Surrogate-model predictions

formula  functional  remark  work of separation per unit area [J/m2]
orthorhombic ScSi (001)/tetragonal NbPd$_3$ (001) interface  ML-estimated r2SCAN+rVV10  -  3.34
cubic CoAl (110)/rhombohedral Ba$_2$NF (01-12) interface  ML-estimated r2SCAN+rVV10  this method failed a lab check: work of separation  0.74